ML estimates for materials that may not exist (not simulated directly):

Task: estimate the ML-r2SCAN result for Ga in dilute solid solution in Pt.
Answer: solution enthalpy referenced to the pure solute element -1.84 eV

Q: What does ML-r2SCAN give for Re in dilute solid solution in Ti in Fd-3m?
A: The solution enthalpy referenced to the pure solute element is -0.34 eV.